A fitted model's guesses for known or invented materials (not first-principles results).

compound; space group; method; remark; result
amorphous Bi-doped SiO2 (4 cation % Bi); -; ML-r2SCAN+rVV10; a learned potential made the glass; formation energy -2.94 eV/atom
AuPd3Ti4(11-20) surface; R-3m, no. 166; ML-r2SCAN; -; surface energy per unit area 1.64 J/m²
GeTe5Y5; Cm, no. 8; ML-r2SCAN+rVV10; -; plasma frequency ωp 2.74 eV
Ba2InLaTe4; P2/m, no. 10; ML-HSE06; -; predicted electronic band gap 0.37 eV